Properties predicted by machine learning for possibly hypothetical materials (not first-principles results)

Task: estimate the ML-RPBE result for the (0 0 1) facet of HfTiN (Pnma).
Answer: OH adsorption energy using the revised PBE functional of Hammer, Hansen and Nørskov -2.38 eV

Q: What does ML-r2SCAN give for the (-1 1 1) facet of Ni$_7$PdSi$_8$ (P-1)?
A: The E$_{ads}$ of NH$_3$ (r2SCAN) is -1.03 eV.

Task: estimate the ML-r2SCAN result for the (11-20) facet of RhIr$_3$Pt (P3m1).
Answer: E$_{ads}$(H) from r2SCAN -0.74 eV

Q: What does ML-r2SCAN give for the (1 1 1) facet of Rh$_3$MoTe$_4$ (P-43m)?
A: The E$_{ads}$ of NH$_3$ (r2SCAN) is -1.14 eV.